{"formula": "As₂₁Ga₇Te₇₂ glass", "xc": "ML-r2SCAN+rVV10", "remark": "a learned potential made the glass", "ρ [g/cc]": 5.5}
{"formula": "89.4HfO₂-6.4Sc₂O₃-4.3ZrO₂ glass (mol%)", "xc": "ML-r2SCAN+rVV10", "remark": "a learned potential made the glass", "ρ [g/cc]": 8.8}
{"formula": "As₃₄Li₄₀Se₂₆ glass", "xc": "ML-r2SCAN+rVV10", "remark": "a learned potential made the glass", "ρ [g/cc]": 4.1}
{"formula": "amorphous P81Ca10Co9 oxynitride with 44% N", "xc": "ML-r2SCAN+rVV10", "remark": "a learned potential made the glass", "ρ [g/cc]": 3.0}
{"formula": "As₃₆Se₄₂Te₂₂ glass", "xc": "ML-r2SCAN+rVV10", "remark": "a learned potential made the glass", "ρ [g/cc]": 4.8}
{"formula": "amorphous Zr55N26Al19", "xc": "ML-r2SCAN meta-GGA", "remark": "a learned potential made the glass", "ρ [g/cc]": 5.8}
{"formula": "Ni₅₀Hf₅₀ glass", "xc": "ML-r2SCAN meta-GGA", "remark": "a learned potential made the glass", "ρ [g/cc]": 12.3}
{"formula": "La₀.₄₈Hf₀.₄₅Zr₀.₀₇O₀.₉₉₃N₀.₅₁₁ glass", "xc": "ML-r2SCAN+rVV10", "remark": "a learned potential made the glass", "ρ [g/cc]": 7.6}
{"formula": "79.5TiO₂-20.5Nb₂O₅ glass (mol%)", "xc": "ML-r2SCAN+rVV10", "remark": "a learned potential made the glass", "ρ [g/cc]": 4.2}
{"formula": "Fe₆₂B₂₇Ti₁₁ glass", "xc": "ML-r2SCAN meta-GGA", "remark": "a learned potential made the glass", "ρ [g/cc]": 6.8}
{"formula": "Ca₇₇Ti₁₅Zn₈ glass", "xc": "ML-r2SCAN meta-GGA", "remark": "a learned potential made the glass", "ρ [g/cc]": 2.0}
{"formula": "45.8GeO₂-42.5ZnO-11.7Ga₂O₃ glass (mol%)", "xc": "ML-r2SCAN+rVV10", "remark": "a learned potential made the glass", "ρ [g/cc]": 4.9}
{"formula": "TiON₀.₆₆₇ glass", "xc": "ML-r2SCAN+rVV10", "remark": "a learned potential made the glass", "ρ [g/cc]": 4.2}
{"formula": "amorphous W45P26Cu14Si15", "xc": "ML-r2SCAN meta-GGA", "remark": "a learned potential made the glass", "ρ [g/cc]": 11.8}
{"formula": "51.2ZrO₂-32.6TiO₂-16.3La₂O₃ glass (mol%)", "xc": "ML-r2SCAN+rVV10", "remark": "a learned potential made the glass", "ρ [g/cc]": 5.4}
{"formula": "amorphous B49Ge36Te15 oxide", "xc": "ML-r2SCAN+rVV10", "remark": "a learned potential made the glass", "ρ [g/cc]": 3.3}
{"formula": "amorphous Sn48Ga29Hf23 oxide", "xc": "ML-r2SCAN+rVV10", "remark": "a learned potential made the glass", "ρ [g/cc]": 7.0}
{"formula": "amorphous Ti54Te29Bi17 oxide", "xc": "ML-r2SCAN+rVV10", "remark": "a learned potential made the glass", "ρ [g/cc]": 5.4}
{"formula": "81.7CaO-18.3Al₂O₃ glass (mol%)", "xc": "ML-r2SCAN+rVV10", "remark": "a learned potential made the glass", "ρ [g/cc]": 3.0}
{"formula": "78HfO₂-14.6Nb₂O₅-7.3Ta₂O₅ glass (mol%)", "xc": "ML-r2SCAN+rVV10", "remark": "a learned potential made the glass", "ρ [g/cc]": 7.9}
{"formula": "amorphous Hf62Si35La3 oxide", "xc": "ML-r2SCAN+rVV10", "remark": "a learned potential made the glass", "ρ [g/cc]": 6.7}
{"formula": "40SrO-19.4Ga₂O₃-31SiO₂-9.7In₂O₃ glass (mol%)", "xc": "ML-r2SCAN+rVV10", "remark": "a learned potential made the glass", "ρ [g/cc]": 4.5}
{"formula": "Ge₁₉Te₆₆Se₁₅ glass", "xc": "ML-r2SCAN+rVV10", "remark": "a learned potential made the glass", "ρ [g/cc]": 5.2}
{"formula": "amorphous As58Zn25W17 oxide", "xc": "ML-r2SCAN+rVV10", "remark": "a learned potential made the glass", "ρ [g/cc]": 4.8}